Estimates, from a fitted model

For each compound: ML-estimated bandgap [eV]; ML-estimated enthalpy of formation from the elements [eV/at.]; ML-estimated Debye temperature [K]; ML-estimated thermal conductivity k [W/(m K)]; ML-estimated highest optical phonon frequency [cm⁻¹]
Eu0.95Ba0.05Sr2As2 1.05 -1.4 225 1.72 170
Ca3Er2As4Se16 1.46 -0.9 202 0.82 295
Y0.06Ga0.94Sb 0.65 -0.25 263 8.2 238
ErV2InO8 3.19 -2.7 405 4.71 921
BaGa7As3Ir6O31 1.72 -1.6 370 3.09 901
Na0.33K0.67Ag2PS4 (I-42m) 2.92 -0.58 227 0.470 539
Ce0.76La0.24O1.925 3.20 -3.8 438 6.8 529
Zn5As2O8 3.88 -1.7 324 3.26 802